# Neural-network predictions for known or invented materials

[ML-r²SCAN] Cu8HfSc3 (P4/mmm): Drude plasma energy ħΩ_p = 3.8 eV
[ML-r²SCAN] W3AgAl2La4O2 (I-4m2): Drude plasma energy ħΩ_p = 2.6 eV
[ML-r²SCAN] Pr5As3 (P2): r2SCAN plasma frequency = 1.8 eV
[ML-r²SCAN] Sc2BiS3 (Immm): Drude plasma energy ħΩ_p = 4.0 eV